A fitted model's guesses for possibly hypothetical materials (not calculations)

We ran ML-r2SCAN meta-GGA on orthorhombic Mo3Cu2Zr3 (Pmmm) and found that its bulk modulus B0 is 159 GPa.
We ran ML-r2SCAN meta-GGA on Ba2GaNbO6 (P63/mmc) and found that its estimated band gap Eg is 3.38 eV.
We ran ML-r2SCAN meta-GGA on hexagonal ScBeLa3Se7 (P63) (at 300 K) and found that its kL (no isotope scattering) is 1.43 W/(m·K).
When a monoclinic V6SiAs3(20-1) slab (P21/m) is calculated with ML-r2SCAN meta-GGA, the work function is 4.31 eV.
When Os(0001) on Al-ended Ti2AlC(0001) (211 MAX structure) is calculated with ML-r2SCAN+rVV10 (remark: this method failed a lab check), the ideal work of separation is 4.66 J/m2.
When orthorhombic Rh5Mo4V (Pmmm) is calculated with ML-r2SCAN, quasi-harmonic to first order, the mean linear thermal expansion coefficient at 300 K from r2SCAN is 7.4 10⁻⁶/K.
We ran ML-r2SCAN meta-GGA on hexagonal Ti4SeN3 (P63/mmc) and found that its free-carrier plasma frequency is 3.35 eV.
We ran ML-r2SCAN+rVV10 with HSE06 band edges on the cubic CdTe(110)/cubic Ca3PN(110) heterojunction and found that its valence band offset of CdTe with respect to Ca3PN is -1.12 eV.
We ran ML-r2SCAN meta-GGA on InAlP2(001) covered by V3B2 and found that its interfacial energy γ is 0.97 J/m2.
We ran ML-r2SCAN+rVV10 on an orthorhombic ScNaI4(010) slab (Pnma) (from the bulk band edges) and found that its ionization potential is 6.47 eV.
We ran ML-r2SCAN meta-GGA on CuHgGaTe3 (Cm) and found that its estimated band gap Eg is 0.10 eV.
When the Hf0.7Ga0.3O1.59N0.18/4H-SiC interface is calculated with ML-r2SCAN with hybrid band edges (remark: a learned potential made the glass; this method failed a lab check), the conduction-edge offset (Hf0.7Ga0.3O1.59N0.18 relative to 4H-SiC) is 0.51 eV.